ML estimates for real and hypothetical materials:

When a-MgO–La2O3 (77.3 mol% MgO, 22.7 mol% La2O3) is calculated with ML-r2SCAN+rVV10 (remark: a learned potential made the glass), the average coordination number of the cations is 5.28.
When amorphous Si54Ca25Y13Al8 oxide is calculated with ML-r2SCAN+rVV10 (remark: a learned potential made the glass), the average coordination number of the cations is 4.88.